# Properties predicted by machine learning for possibly hypothetical materials

crystal & symmetry & method & remark & result \\
\hline
Re(0001) on top of Y2Si2O7(110) (thortveitite structure) & - & ML-r2SCAN+rVV10 with HSE06 band edges & - & n-type barrier height 2.3 eV \\
GaB26As27 & I-4m2, no. 119 & ML-HSE06 & - & estimated E_g 1.7 eV \\
P2O5–Ta2O5–SiO2 glass (60.5 mol% P2O5, 14.9 mol% Ta2O5, 24.6 mol% SiO2) & - & ML-r2SCAN+rVV10 & a learned potential made the glass & energy of formation -2.5 eV/atom \\
TiFeAuGa & F-43m & ML-r²SCAN & - & ΔE_f -0.2 eV/atom \\